Machine-learning estimates, not calculations

monoclinic HfO2 in P21/c, Li_i interstitial beside interstitial Cr / ML-estimated HSE06 (remark: shallow levels aren't counted) / position of the +5/+4 level above the VBM: 0.97 eV
4H-SiC, nearest-neighbor pair of an O_C substitution and beryllium at a carbon site / estimated HSE06 / fixed-charge binding energy (q = -1): 1.52 eV